crystal	space group	case	method	remark	result
fcc Rh	-	Bi at infinite dilution	ML-r2SCAN	-	solution enthalpy referenced to the pure solute element 0.99 eV
Bi on CdZnTe2(110)	-	-	ML-r2SCAN	-	interfacial energy γ 0.48 J/m2
La6Mg5Al	Cmmm	-	ML-r2SCAN	-	bulk modulus K 36.3 GPa
(W,Yb)Ox-inserted amorphous SiO2/HfO2 (inserted cations: 75% W, 25% Yb)	-	-	ML-r2SCAN	a learned potential made the glass; this method failed a lab check; the HfO2 is largely crystalline	threshold voltage shift ΔVth -0.144 V
Fe	Im-3m, No. 229	Mg at infinite dilution	ML-r2SCAN	-	solution enthalpy referenced to the pure solute element 1.21 eV
Bi3Ba on amorphous HfSiO4	-	-	ML-r2SCAN	a learned potential made the glass	unrelaxed work of adhesion 1.11 J/m2
Dy3 Se2 Si1	Immm, No. 71	-	ML-PBEsol	-	bulk resistivity at room temperature 18.6 micro-ohm cm
LaCd(111) on an AlP(110) substrate	-	-	ML-r²SCAN+rVV10	this method failed a lab check	ideal work of separation 1.78 J/m2